Note: every value here is a machine-learned estimate of the named method's result; none was calculated or measured. Some random noise has been added.

For a film of Au(111) on FeB-type TiSi(001) with H at 1/4 monolayer coverage at the interface (remark: this method has passed no lab check, and failed one on pairs that react), we find the ML-estimated r2SCAN+rVV10 film-substrate work of separation (including relaxation, with the impurity remaining on the surface where it is more stable) to be 2.1 J/m2.
Evaluating the relaxed film-substrate work of separation for the Ag(111)-on-NiSi2(111) (fluorite structure) interface carrying Si at 0.14 monolayer coverage (remark: this method has passed no lab check, and failed one on pairs that react) with ML-estimated r2SCAN+rVV10 gives 1.7 J/m².
The entry for the Ag(111)/ZrO2(-111) (baddeleyite structure) stack with O at a coverage of 0.44 ML between the layers (remark: not checked against measurements) records the ML-estimated r2SCAN relaxed interfacial work of separation as 1.1 J/m2.
Turning to RuAl(110) on Al2O3(100) (β-gallia structure) with 10.2 atoms of F per square nanometre between them (remark: not checked against measurements), the ML-estimated r2SCAN relaxed work of separation (impurity left on the energetically preferred surface) amounts to 0.0 J/m².
For Al(111)/LiF(001) (rock salt structure) with 1.0e15 Mg atoms per square centimetre between film and substrate (remark: this method failed a lab check: a work of adhesion's change between two substrates), the relaxed separation energy per unit area at the ML-estimated r2SCAN+rVV10 level of theory is about 0.27 J/m².
Here the relaxed separation work for Re(0001) in contact with MgWO4(-111) (wolframite structure) across an interface containing 6.0 atoms of B per square nanometre (remark: this method failed a lab check: a work of adhesion's change between two substrates) is given by ML-estimated r2SCAN+rVV10 as about 1.30 J/m².
Applied to the Rh(111)/O-ended delafossite-type PdCoO2(0001) boundary decorated with 1.3e15 S atoms per square centimetre (remark: not checked against measurements), ML-estimated r2SCAN gives the work of adhesion (energy per area to part the interface into relaxed surfaces, leaving the impurity where the energy is lower) as 0.1 J/m2.
Entry for Bi(0001) on GaN(10-10) (wurtzite structure) with S at 11.4 atoms per nm² trapped beneath the film (remark: this method failed its lab check): ML-estimated r2SCAN+rVV10 relaxed separation work = 0.5 J/m2.
Note that the ML-estimated r2SCAN relaxed separation energy per unit area for the Au(111)/K-ended cubic perovskite-type KMgF3(001) interface with O at a coverage of 0.38 ML (remark: not checked against measurements) is about 0.09 J/m².
Result for Sn(100)/VN(001) (rock salt structure) with 8.0e14 atoms/cm² of O between film and substrate (remark: not checked against measurements), ML-estimated r2SCAN level, relaxed work of separation (cost per unit area of detaching the film, with the impurity on the more favourable face): about 0.83 J/m2.
